Neither calculated nor measured, every value below is a machine-learned model's estimate of what the named method would find. Some random noise has been added.

Property: interstitial binding energy (relative to the existing neutral cluster and a distant neutral interstitial, positive if bound); system: an interstitial H atom bound to a complex of one vacancy and two N on adjoining lattice sites in silicon; ML-HSE06 value: 2.18 eV.
The ML-HSE06 defect-pair binding energy (all species neutral, positive for attraction) for the Pd-on-Ge substitution paired with substitutional Se on the Ge site at nearest-neighbour distance in SiGe, ordered as zinc blende (the real alloy is random) is about 1.71 eV.
For the pair binding energy of one Sb atom in place of a host Ge atom in the first coordination shell of interstitial Co in SiGe (F-43m) (remark: all defects neutral), ML-HSE06 yields about 0.2 eV.
The predicted defect binding energy (pair and separate parts all uncharged, positive means bound) for the first-neighbour pair formed by the Sc_Ge substitutional defect and a single Cd atom replacing Ge in SiGe (F-43m), using ML-HSE06, is 0.57 eV.
The pair binding energy obtained with ML-HSE06 for SiGe (F-43m) with substitutional Co on the Ge site sitting right next to a single Zr interstitial (remark: all defects neutral) is 2.45 eV.
